Surrogate-model predictions

film of dimolybdenum nitride (100) on titanium (0001)
functional: ML-estimated r2SCAN+rVV10
interface separation energy: 5 J/m^2

gallium (010)/potassium magnesium fluoride (110) (cubic perovskite structure) stack
functional: ML-estimated r2SCAN+rVV10
remark: this method failed a lab check: a work of adhesion's change between two substrates
work of interfacial separation per unit area: 0.34 J/m^2

film of sodium bifluoride (01-12) on magnesium selenide (100)
functional: ML-estimated r2SCAN+rVV10
interface separation energy: 0.45 J/m^2

film of yttrium tetraboride (001) on t-HfO2 (001)
functional: ML-estimated r2SCAN+rVV10
remark: this method failed a lab check: work of separation
interface separation energy: 2.08 J/m^2

film of Cu2SnTe3 (010) on gallium(III) selenide (010)
functional: ML-estimated r2SCAN+rVV10
remark: this method failed a lab check: work of separation
interface separation energy: 0.36 J/m^2

CuPd(110) on B-ended AlB2(0001) (aluminium diboride structure)
functional: ML-estimated r2SCAN+rVV10
remark: this method has passed no lab check, and failed one on pairs that react
work of interfacial separation per unit area: 3.29 J/m^2

film of BiTi8O7 (010) on iron (110)
functional: ML-estimated r2SCAN+rVV10
interface separation energy: 3.45 J/m^2

film of ScPd3 (100) on lithium iodide (100)
functional: ML-estimated r2SCAN+rVV10
remark: this method failed a lab check: work of separation
interface separation energy: 0.85 J/m^2

cerium (001)/yttrium diboride (10−11) (aluminium diboride structure) stack
functional: ML-estimated r2SCAN+rVV10
remark: this method has passed no lab check, and failed one on pairs that react
work of interfacial separation per unit area: 2.53 J/m^2

tantalum (110)/sodium tantalate (010) (orthorhombic perovskite structure) stack
functional: ML-estimated r2SCAN+rVV10
remark: this method failed a lab check: a work of adhesion's change between two substrates
work of interfacial separation per unit area: 1.32 J/m^2

film of beryllium sulfide (100) on sodium iodide (100)
functional: ML-estimated r2SCAN+rVV10
interface separation energy: 0.36 J/m^2

film of PaAs (100) on ruthenium dioxide (100)
functional: ML-estimated r2SCAN+rVV10
interface separation energy: 4.3 J/m^2